Surrogate-model predictions for materials that may not exist.

## Pu2Hf9V3SnRh6 [Pmm2]
ML-r²SCAN results
Debye-averaged speed of sound: 2.44 km s⁻¹

## Ba2MgSbAs [Cmc21]
ML-r2SCAN+rVV10 and r2SCAN results
largest squared electromechanical coupling factor for thickness-shear vibration: 5.9 %

## Co4NiH8Pt [R-3m]
ML-r²SCAN results
maximum local moment m_max: 1.78 Bohr magnetons

## Ti6Rh5 [Immm]
ML-r²SCAN results
dielectric loss factor ε″ at 633 nm wavelength: 19.1